Output of a DFT surrogate for real and hypothetical materials (not calculations).

| Formula | Space group | Method | Atomization energy per atom [eV atom⁻¹] |
|---|---|---|---|
| CdScCF | C2/m, monoclinic | ML-r2SCAN | 4.83 |
| sodium yttrium germanide (NaYGe) | P6$_3$/mmc, hexagonal | ML-r2SCAN | 3.57 |
| lithium platinum osmium oxide (Li$_4$PtOsO$_6$) | C2, monoclinic | ML-r2SCAN | 4.67 |
| Hf$_2$Zr$_4$FeNi$_2$Pt | P1, triclinic | ML-r2SCAN | 5.93 |
| SiGeTeSeO$_2$ | C2, monoclinic | ML-r²SCAN+rVV10 | 4.58 |
| intermetallic Ba$_3$LaMg$_4$Ir$_2$ | R3m, rhombohedral | ML-r2SCAN | 3.35 |
| gold barium germanide (Au$_6$Ba$_2$Ge) | C2/m, monoclinic | ML-r2SCAN | 3.69 |
| Er4Sc9Ga19Co2Ge6 | P4/mmm | ML-r2SCAN | 4.17 |
| intermetallic Ru$_5$Co$_4$Ga | P4/mmm, tetragonal | ML-r2SCAN | 5.21 |
| NbPt6In | P1 | ML-r2SCAN | 5.95 |
| BaIn$_3$NbZr$_{11}$S$_{12}$ | Pm, monoclinic | ML-r²SCAN+rVV10 | 5.78 |
| intermetallic Sc$_6$Co$_2$Zn | Immm, orthorhombic | ML-r2SCAN | 4.09 |
| sodium aluminum bismuth antimonide (NaAlBiSb$_3$) | Pnma, orthorhombic | ML-r²SCAN+rVV10 | 2.82 |
| gold scandium fluoride (AuSc$_2$F$_3$) | P4mm, tetragonal | ML-r²SCAN+rVV10 | 5.63 |
| mercury beryllium selenide (HgBe$_2$Se$_3$) | Fdd2, orthorhombic | ML-r²SCAN+rVV10 | 3.43 |
| La6Al9ZnGa2 | Pm-3m | ML-r2SCAN | 3.97 |
| AlTiZn6 | Cmmm | ML-r2SCAN | 2.24 |
| B$_8$SrAg$_2$ | C2/m, monoclinic | ML-r2SCAN | 5.34 |
| strontium hafnium gold germanide (Sr$_2$HfAu$_3$Ge$_4$) | Immm, orthorhombic | ML-r2SCAN | 4.15 |
| Ca5(YF4)F9 | P21/c | ML-r²SCAN+rVV10 | 5.74 |
| BaSrZn2O2Te2 | P3m1 | ML-r2SCAN | 3.93 |
| sodium gold hafnium oxide (NaAuHfO$_3$) | P2$_1$/c, monoclinic | ML-r2SCAN | 5.57 |
| La$_3$HoIn$_2$Ga$_5$Co | P4/mmm, tetragonal | ML-r2SCAN | 3.87 |
| intermetallic Y$_3$Co$_4$Ga$_4$ | Immm, orthorhombic | ML-r2SCAN | 4.23 |
| barium iridium silicide (BaIr$_2$Si$_9$) | C2/c, monoclinic | ML-r2SCAN | 5.24 |
| magnesium gallium fluoride (MgGa$_2$F$_6$) | C2/c, monoclinic | ML-r2SCAN | 4.30 |
| Pa$_3$Ge$_2$Rh$_2$PbO$_{16}$ | R3m, rhombohedral | ML-r2SCAN | 5.94 |
| Na5Sr2N | R-3m | ML-r2SCAN | 1.95 |
| intermetallic CrAu$_8$Ag$_2$ | C2/m, monoclinic | ML-r2SCAN | 3.39 |
| intermetallic Cu$_4$Au$_3$Ag$_2$ | P4/mmm, tetragonal | ML-r²SCAN+rVV10 | 3.80 |
| ScSbO | P4/nmm, tetragonal | ML-r²SCAN+rVV10 | 5.53 |
| Sb$_3$AsTe$_6$ | P2$_1$/m, monoclinic | ML-r²SCAN+rVV10 | 2.67 |